According to ML-r²SCAN, rhombohedral MnFe$_{3}$Ge$_{4}$ (#146) has an interband imaginary permittivity ε″ at 5 eV of 13.7.

According to ML-r²SCAN, monoclinic BaLu$_{4}$O$_{7}$ (#15) has an effective mass of the electron polaron of 0.95 m₀.